Predictions of a model fitted to DFT for real and hypothetical materials (not simulated directly)

When intermetallic ScCuGa (No. 62) is calculated with ML-r2SCAN, the ΔHf is -0.56 eV atom⁻¹.